Machine-learning estimates.

Calculations on KCeP4O12 (space group P21/c) with ML-r²SCAN+U yield a CBM effective mass of 48 m_e.
With ML-HSE, we obtain for P2N7H12F (space group P-1) a predicted band-gap energy of 6.11 eV.
Calculations on the diamond(100)/VSb2 interface with ML-r²SCAN yield an interfacial energy per unit area (γ_int) of 4.18 J m-2.
With ML-r²SCAN+rVV10, we obtain for 4H SiC(10-10)/CaO(100) [Fm-3m] (remark: this method failed a lab check) a work of separation per unit area of 1.44 J m-2.
Calculations on an As(01-12) contact to single-layer α-In2Se3 (tetrahedral In down) with ML-r²SCAN+rVV10 with HSE06 band edges (remark: this method failed a lab check) yield an Ec − EF at the interface of 0.53 eV.
With ML-r²SCAN, we obtain for Sr on AlAs(001) an interfacial energy per unit area (γ_int) of -1.83 J m-2.
With an ML model of a learned potential, we obtain for amorphous Ga0.11Ge0.15S0.74 a mass density of 2.50 g cm⁻³.
With ML-r²SCAN, we obtain for Al2Zn12CoSnOs (space group P31m) a plasma frequency ωp of 3.38 eV.
With ML-r²SCAN+rVV10, we obtain for a bilayer of RbBr(H2O)2 (remark: this method failed a lab check) a separation energy per unit area of 0.420 J m-2.
Calculations on SrBiYMnO5 (space group Cc) with ML-HSE yield a predicted band-gap energy of 2.29 eV.
With ML-HSE, we obtain for C15H13ClN2O2 (space group P-1) a predicted band-gap energy of 3.52 eV.
Calculations on Li2BiSbS4 (space group P2/m) with ML-r²SCAN+rVV10 yield a bulk elastic modulus of 51.1 GPa.